Machine-learning estimates, not calculations

Compound & System & Method & Binding energy, neutral complex from neutral partners [eV] \\
\hline
wurtzite ZnO & Re at a Zn site paired with a Re_Zn substitution & estimated HSE06 & 0.12 \\